Rough figures, taken from calculations and perturbed at random

β-Ga2O3 (C2/m), V_Ga defect next to Sn on the Ga sublattice | approximate HSE06 (remark: Sn_Ga–v_Ga can rearrange into a lower defect; v_Ga can rearrange into a lower defect) | neutral complex dissociation energy: 3.62 eV